{"formula": "W₂B on Cd₂SeTe(001)", "xc": "ML-r2SCAN with HSE06 band edges", "remark": "this method failed a lab check", "Schottky barrier height for electrons [eV]": 0.02}
{"formula": "I4/mcm V5Si3(110) on Fm-3m SrS(100)", "xc": "ML-r2SCAN+rVV10", "remark": "this method failed a lab check", "work of separation per unit area [J/m^2]": 1.20}
{"formula": "Ta₂Ba₄O₉", "sg": "C2/c, No. 15", "case": "(1 1 0) face", "xc": "ML-DFT-r2SCAN", "surface energy σ [J/m^2]": 0.78}
{"formula": "ordered LaSi₀.₇₅Sn₀.₂₅", "sg": "Pmm2, No. 25", "xc": "ML-DFT-r2SCAN", "modulus of rigidity (G) [GPa]": 39.9}
{"formula": "La(111)/TiSi-terminated Ti₅Si₃(10−11) interface", "xc": "ML-r2SCAN+rVV10", "remark": "this method failed a lab check", "interface separation energy [J/m^2]": 2.65}
{"formula": "LiZnAs", "sg": "Pmn21", "case": "(011) surface", "xc": "ML-DFT-r2SCAN", "E_vac − E_VBM [eV]": 3.84}
{"formula": "Au₆SnAg₂ThTb₅", "sg": "I4/m, No. 87", "xc": "ML-DFT-r2SCAN", "plasma frequency ω_p [eV]": 3.00}
{"formula": "amorphous Ge53As11S29Se7", "xc": "ML-r2SCAN+D3", "remark": "a learned potential made the glass", "ΔE_f [eV/atom]": -0.06}
{"formula": "melt-quenched amorphous phosphorus silicon magnesium oxide (P₀.₅₇Si₀.₂₃Mg₀.₂O₂.₀₈₅)", "xc": "ML-r2SCAN+rVV10", "remark": "a learned potential made the glass", "energy of formation [eV/atom]": -2.62}
{"formula": "VTi₂N₃", "sg": "Immm, No. 71", "case": "(0 1 3) face", "xc": "ML-DFT-r2SCAN", "surface energy σ [J/m^2]": 1.69}
{"formula": "AuSn₁₂AgTi₁₆Zr", "sg": "P3m1, No. 156", "xc": "ML-DFT-HSE06", "estimated VBM–CBM gap [eV]": 0.00}
{"formula": "MgGaZn", "sg": "Imma", "case": "(103) surface", "xc": "ML-DFT-r2SCAN", "E_vac − E_F [eV]": 4.03}
{"formula": "Al₀.₁₈₇₅Ga₀.₈₁₂₅N/In₀.₁₂₅Ga₀.₈₇₅N interface, pseudomorphic on Al₀.₆₂₅Ga₀.₃₇₅N(0001)", "xc": "ML-HSE06 + spin-orbit coupling", "remark": "this method failed a lab check", "CBM of In₀.₁₂₅Ga₀.₈₇₅N relative to Al₀.₁₈₇₅Ga₀.₈₁₂₅N [eV]": -0.61}
{"formula": "CuPdHf", "sg": "Pnma, No. 62", "xc": "ML-DFT-r2SCAN", "plasma frequency ω_p [eV]": 3.89}
{"formula": "GaV₂Ti", "sg": "Immm, No. 71", "case": "Ti–V exchange defect, charge: 0", "xc": "ML-DFT-r2SCAN", "antisite pair formation energy (nearby sites) [eV]": 0.27}
{"formula": "VNaO₂F₂", "sg": "P2₁, No. 4", "case": "chlorine replacing oxygen", "xc": "ML-DFT-HSE06", "remark": "further charges may be stable", "(+1/0) charge transition level above the VBM [eV]": 2.25}
{"formula": "melt-quenched amorphous Lu-La-Se-Sb (29 at.% La, 26 at.% Se and 8 at.% Sb, balance Lu)", "xc": "ML-DFT-r2SCAN", "remark": "a learned potential made the glass", "dielectric constant κ (static)": 19.3}
{"formula": "Hg₂Mn₄Sr₂BaSb₄", "sg": "I4/mmm, No. 139", "xc": "ML-DFT-r2SCAN", "ΔE_f [eV/atom]": -0.69}
{"formula": "In₃LiAs₂Te₂", "sg": "P-4m2, No. 115", "case": "arsenic interstitial", "xc": "ML-DFT-HSE06", "remark": "further charges may be stable", "(+1/0) charge transition level above the VBM [eV]": 0.73}
{"formula": "CuInSe₂(101) (I-42d) with a Mg₄Ta₂O₉(0001) (P-3c1) overlayer, fit 2", "xc": "ML-r2SCAN+rVV10 with HSE06 band edges", "VBM of Mg₄Ta₂O₉ relative to CuInSe₂ [eV]": -1.81}
{"formula": "melt-quenched amorphous strontia", "xc": "ML-DFT-r2SCAN", "remark": "a learned potential made the glass", "dielectric constant κ (static)": 13.7}
{"formula": "Ge₀.₈₇₅Sn₀.₁₂₅/ZnS₀.₃₇₅Se₀.₆₂₅ interface, pseudomorphic on Ge(110)", "xc": "ML-HSE06 + spin-orbit coupling", "remark": "this method failed a lab check", "VBM of Ge₀.₈₇₅Sn₀.₁₂₅ relative to ZnS₀.₃₇₅Se₀.₆₂₅ [eV]": 1.95}
{"formula": "Mg(0001)/Y₂SiO₅(001) interface", "xc": "ML-r2SCAN+rVV10", "remark": "this method failed a lab check", "interface separation energy [J/m^2]": 0.85}
{"formula": "Ir₈Co₃", "sg": "C2/m, No. 12", "case": "(1 0 3) face", "xc": "ML-DFT-r2SCAN", "E_vac − E_F [eV]": 5.11}